Values estimated by a neural network for materials that may not exist:

When the cubic BaO (100)/orthorhombic Si2CN4 (100) heterojunction is calculated with ML-r²SCAN+rVV10 with HSE06 band edges, the valence offset (film less substrate) is 0.60 eV.

We ran ML-r²SCAN+rVV10 with HSE06 band edges on the cubic Ar (100)/orthorhombic BaNb2O6 (010) heterojunction and found that its valence offset (film less substrate) is -3.45 eV.